Estimates, from a fitted model

ML-estimated band gap [electronvolts]:
O0.5S0.5 3.51
LiAuBr4 1.73
NaY(TeO3)2 3.88
Li2In2Ge0.2Si0.8S6 3.55
SrMg2P2O8 7.28
In0.53Ga0.37Al0.1As0.94Sb0.06 0.85
Sr4Sb6Se13 1.11